ML estimates for known or invented materials.

We ran ML-r²SCAN on amorphous SiO2/HfO2 with an oxide layer of 50% Nb and 50% Gd, at 10.9×10¹⁴ cations/cm² (remark: a learned potential made the glass; this method failed a lab check; the HfO2 is largely crystalline) and found that its V_th shift is -0.21 V. When a-SiO2/a-HfO2 (oxide layer: 75% Y + 25% C) is calculated with ML-r²SCAN (remark: a learned potential made the glass; this method failed a lab check; the HfO2 is largely crystalline), the V_th shift is -0.39 V. When amorphous SiO2/HfO2 with an oxide layer of 75% Tb and 25% Sn is calculated with ML-r²SCAN (remark: a learned potential made the glass; this method failed a lab check; the HfO2 is largely crystalline), the V_th shift is -0.33 V. When a-SiO2/a-HfO2 (oxide layer: 50% Sc + 50% Eu) is calculated with ML-r²SCAN (remark: a learned potential made the glass; this method failed a lab check; the HfO2 is largely crystalline), the V_th shift is -0.27 V. When a-SiO2/a-HfO2 (oxide layer: 75% U + 25% Tc) is calculated with ML-r²SCAN (remark: a learned potential made the glass; this method failed a lab check; the HfO2 is largely crystalline), the V_th shift is -0.27 V. We ran ML-r²SCAN on amorphous SiO2/HfO2 with an oxide layer of 50% P and 50% W (remark: a learned potential made the glass; this method failed a lab check; the HfO2 is largely crystalline) and found that its V_th shift is -0.35 V. We ran ML-r²SCAN on a-SiO2/a-HfO2 (oxide layer: 75% Cs + 25% Mo) (remark: a learned potential made the glass; this method failed a lab check; the HfO2 is largely crystalline) and found that its V_th shift is -1.74 V. When amorphous SiO2/HfO2 with an oxide layer of 75% Lu and 25% Tl is calculated with ML-r²SCAN (remark: a learned potential made the glass; this method failed a lab check; the HfO2 is largely crystalline), the V_th shift is -0.48 V. When a-SiO2/a-HfO2 (oxide layer: 75% Be + 25% Ac) is calculated with ML-r²SCAN (remark: a learned potential made the glass; this method failed a lab check; the HfO2 is largely crystalline), the V_th shift is -0.16 V. When a-SiO2/a-HfO2 (oxide layer: 75% Tc + 25% U) is calculated with ML-r²SCAN (remark: a learned potential made the glass; this method failed a lab check; the HfO2 is largely crystalline), the V_th shift is -0.21 V. When amorphous SiO2/HfO2 with a mixed-oxide dipole layer (50% Mg, 50% W, 10.9×10¹⁴ cations/cm²) is calculated with ML-r²SCAN (remark: a learned potential made the glass; this method failed a lab check; the HfO2 is largely crystalline), the V_th shift is -0.20 V. When amorphous SiO2/HfO2 with an oxide layer of 50% La and 50% Sr is calculated with ML-r²SCAN (remark: a learned potential made the glass; this method failed a lab check; the HfO2 is largely crystalline), the V_th shift is -0.96 V.